Task: estimate the ML-DFT (r2SCAN) result for LuAl$_{4}$Ag$_{9}$Sn$_{3}$ (P2/m) (remark: without LO-TO splitting).
Answer: highest Γ-point phonon frequency 277 1/cm

Task: estimate the ML-r2SCANh result for MgCdIn$_{4}$Ge$_{2}$N$_{8}$ (Pm).
Answer: ε$_{∞}$ 5.9

Q: What does ML-DFT (r2SCAN) give for YMn2Po3S10 (P-1, no. 2)?
A: The predicted E$_{gap}$ is 0.0 eV.

Q: What does ML-DFT (r2SCAN) give for Bi2TeSe2 (R-3m) (at 300 K)?
A: The lattice thermal conductivity without isotope scattering is 1.6 W/m·K.